Q: What does ML-r2SCAN+rVV10 give for C15H13Cl4P3Zn (No. 44)?
A: The bulk modulus B is 12 GPa.

Q: What does ML-r2SCAN+rVV10 give for Hf4 Nd6 Sb14 Sc5 Y3 (No. 156)?
A: The bulk modulus B is 80 GPa.

Q: What does ML-DFT (r2SCAN) give for Rh2 Sc1 Zn1 (No. 123)?
A: The bulk modulus B is 168 GPa.

Q: What does ML-DFT (r2SCAN) give for B4 F1 Li1 O6 (No. 5)?
A: The bulk modulus B is 24 GPa.

Task: estimate the ML-DFT (r2SCAN) result for Be1 Br6 Pt1 (No. 20).
Answer: bulk modulus B 14 GPa

Task: estimate the ML-DFT (r2SCAN) result for HfCoBiGa (P3m1).
Answer: bulk modulus B 75 GPa

Task: estimate the ML-DFT (r2SCAN) result for C5 Fe10 Ge4 La6 Y4 Zn6 (No. 12).
Answer: bulk modulus B 86 GPa

Q: What does ML-DFT (r2SCAN) give for As1 Ce2 In9 O9 Sc1 (No. 99)?
A: The bulk modulus B is 68 GPa.